Machine-learning estimates for possibly hypothetical materials (not first-principles results):

With ML-HSE06 + spin-orbit coupling, we obtain for the interface of In<sub>0.0625</sub>Al<sub>0.0625</sub>Ga<sub>0.875</sub>As with In<sub>0.25</sub>Ga<sub>0.75</sub>As on GaP<sub>0.0625</sub>Sb<sub>0.9375</sub>(001) (remark: this method failed a lab check) a CBM of In<sub>0.25</sub>Ga<sub>0.75</sub>As relative to In<sub>0.0625</sub>Al<sub>0.0625</sub>Ga<sub>0.875</sub>As of -0.11 eV.
Calculations on the interface of In<sub>0.25</sub>Ga<sub>0.75</sub>As<sub>0.1875</sub>Sb<sub>0.8125</sub> with CdSe on CdS<sub>0.5625</sub>Te<sub>0.4375</sub>(110) with ML-HSE06 + spin-orbit coupling (remark: this method failed a lab check) yield a CBM of CdSe relative to In<sub>0.25</sub>Ga<sub>0.75</sub>As<sub>0.1875</sub>Sb<sub>0.8125</sub> of -0.34 eV.